Q: What does ML-r2SCAN with HSE06 band edges give for the point defect F_S in Ag2GeHgS4 (Pc, no. 7) (in the growth that favours it most) (remark: further charges may be stable)?
A: The formation energy with Fermi level at valence band top (charge -1) is 2.5 eV.

Q: What does ML-r2SCAN with HSE06 band edges give for S on F's site in RhSF (P21/c) (in the growth that favours it most) (remark: further charges may be stable)?
A: The formation energy with Fermi level at valence band top (charge -1) is 2.1 eV.

Q: What does ML-r2SCAN+rVV10 with HSE06 band edges give for F on Se's site in GeSe (Pnma) (in the growth that favours it most) (remark: further charges may be stable)?
A: The formation energy with Fermi level at valence band top (charge -1) is 2.5 eV.

Q: What does ML-r2SCAN with HSE06 band edges give for the point defect Ni_W in β-O3W (Pbcn, no. 60) (in the growth that favours it most) (remark: further charges may be stable)?
A: The formation energy with Fermi level at valence band top (charge -1) is 6.4 eV.

Q: What does ML-r2SCAN with HSE06 band edges give for F on S's site in Cu2CdGeTe2S2 (C2) (in the growth that favours it most) (remark: further charges may be stable)?
A: The formation energy with Fermi level at valence band top (charge -1) is 2.0 eV.

Q: What does ML-r2SCAN with HSE06 band edges give for the point defect O_P in Al3CuP2Se2 (P-4m2, no. 115) (in the growth that favours it most) (remark: further charges may be stable)?
A: The formation energy with Fermi level at valence band top (charge -1) is 4.3 eV.

Q: What does ML-r2SCAN+rVV10 with HSE06 band edges give for Pb on Bi's site in Ba2BiInS5 (Cmc21) (in the growth that favours it most) (remark: further charges may be stable)?
A: The formation energy with Fermi level at valence band top (charge -1) is 1.1 eV.

Task: estimate the ML-r2SCAN with HSE06 band edges result for the point defect P_S in Ga4HgP4S (R3m, no. 160) (in the growth that favours it most) (remark: further charges may be stable).
Answer: formation energy with Fermi level at valence band top (charge -1) 1.4 eV

Q: What does ML-r2SCAN with HSE06 band edges give for the point defect N_Mo in LaMoN3 (C2/c, no. 15) (in the growth that favours it most) (remark: further charges may be stable)?
A: The formation energy with Fermi level at valence band top (charge -1) is 7.7 eV.

Task: estimate the ML-r2SCAN with HSE06 band edges result for the point defect N_O in La3O6Sc (Cmc2_1, no. 36) (in the growth that favours it most) (remark: further charges may be stable).
Answer: formation energy with Fermi level at valence band top (charge -1) 3.9 eV

Task: estimate the ML-r2SCAN+rVV10 with HSE06 band edges result for the point defect Ag_Te in AgBaHoTe3 (Cmcm, no. 63) (in the growth that favours it most) (remark: further charges may be stable).
Answer: formation energy with Fermi level at valence band top (charge -1) 3.2 eV

Task: estimate the ML-r2SCAN with HSE06 band edges result for the point defect V_Ag in AgAlSe2 (I-42d, no. 122) (in the growth that favours it most) (remark: further charges may be stable).
Answer: formation energy with Fermi level at valence band top (charge -1) 1.1 eV